Surrogate-model predictions

Within ML-estimated r2SCAN+rVV10, the B-terminated Mo₂B(001)/Zr(0001) interface (remark: this method has passed no lab check, and failed one on pairs that react) is found to have a work of separation of 4.65 J/m².

Within ML-estimated r2SCAN+rVV10, Fm-3m Ir(110) on a R-3c LaCuO₃(10-14) substrate is found to have a work of separation of 3.18 J/m².